These calculated values have been blurred a little, so none is exact.

Within approximate r2SCAN, the free energy of grain boundary segregation for Ta alloyed with Re (T = 700 K) comes to about -0.35 eV.
Within approximate r²SCAN+rVV10 with HSE06 band edges, the conduction band offset E_c(MoSe2) − E_c(Mo0.75W0.25Te2) for MoSe2 on Mo0.75W0.25Te2 comes to about -0.5 eV.
Entry for Ge in place of Al, Ga or In at the interface of In0.5Al0.5As on In0.5Ga0.5As(001) (1.44×10¹⁴ per cm²): approximate r2SCAN ΔE (substituting for In in bulk In0.5Al0.5As, relative to the main interface site) = 0.10 eV.
The approximate r²SCAN+rVV10 prediction for the work of separation (WoS) of the ZrSiO4(101)/TiN(001) interface (remark: this method failed a lab check: a work of adhesion's change between two substrates) is 1.1 J/m².
We report the approximate HSE06 + spin-orbit coupling electron barrier height shift for silicon contacted by amorphous Ti0.50Si0.50 (sample 17) with As in place of Si at site 1 of plane 3 (4 neighboring Si atoms) as -0.47 eV.
The impurity segregation energy from the bulk obtained with approximate r²SCAN (VASP, relaxed, spin orbit: False) for In for Ge in plane 3 (site 4, with 2 Ge and 2 Si as neighbours) at a contact of amorphous Ti0.50(Si,Ge)0.50 on Si0.5Ge0.5, sample 9 is -0.36 eV.
The value we adopt for the approximate HSE06 + spin-orbit coupling valence band offset E_v(Al0.5Ga0.5N) − E_v(AlN) of Al0.5Ga0.5N/AlN on Al0.5Ga0.5N(0001) (remark: this method failed a lab check: barrier for holes) is about 0.2 eV.
Property: work of interfacial separation; system: In(101) with an As(0001) overlayer; approximate r²SCAN+rVV10 value: about 0.80 J/m².
In approximate HSE06, the segregation energy from bulk GaAs associated with substitutional P on the As site at the Al0.5Ga0.5As/GaAs(001) interface (1.56×10¹⁴ per cm²) is about -0.06 eV.
Going by approximate HSE06, the pair binding energy (energy cost of separating the pair) for neutral defects for the arsenic–vacancy complex (As_Si–V_C) in 4H-SiC should be about 1.92 eV.
The approximate r²SCAN with HSE06 band edges result for the p-type Schottky barrier of Sc on InAlP2(001) (remark: this method failed a lab check: a barrier's change between two contacts on one III–V crystal; this method failed a lab check: a barrier's change between two nitrides or other such compounds on Si or Ge) is about 1.14 eV.
The approximate HSE06 functional places the energy change on moving the impurity from the main interface site to a substitutional site in the silicon interior for the Ge/Si(001) heterostructure with an interfacial Ge or Si atom replaced by In (1.69×10¹⁴ per cm²) at 0.63 eV.
Within the approximate r²SCAN+rVV10 with HSE06 band edges approximation, the conduction band offset E_c(Sr2Ge) − E_c(La2SiO5) for the Sr2Ge(100)/La2SiO5(10-1) interface takes the value -0.9 eV.
Approximate HSE06 energy on the N site in the first atomic layer of In0.25Ga0.75N relative to the main interface site for substitutional Bi on the N site at the In0.25Ga0.75N/GaN(0001) interface (2.85×10¹⁴ per cm²): 0.01 eV.
At the approximate HSE06 level, the pair binding energy (energy cost of separating the pair) for neutral defects for the aluminum–vacancy complex (Al_Ti–V_O) in rutile (TiO2) (remark: sensitive to the host's soft mode) is about 2.24 eV.
With exchange and correlation described by approximate r2SCAN, the migration energy for two-dimensional diffusion in the (0 0 1) plane for interstitial sodium (Na_i) diffusion in bulk 2H-WSe2 (charge state +1) (remark: r2SCAN's barrier changed by -0.11 eV from the smaller supercell to the larger, so it may not be converged in the cell's size) is about 1.7 eV.
Density functional theory with approximate HSE06 puts the energy of segregation from the silicon interior to the interface for the Na interstitial at the interface between GaP and the Si(001) substrate (1.69×10¹⁴ per cm²) at about 0.0 eV.
The approximate r²SCAN+rVV10 with HSE06 band edges functional places the valence band offset E_v(MoSeTe) − E_v(Mo0.25W0.75S2) for Mo0.25W0.75S2 on MoSeTe (remark: this method failed a lab check: barrier for holes) at 0.9 eV.
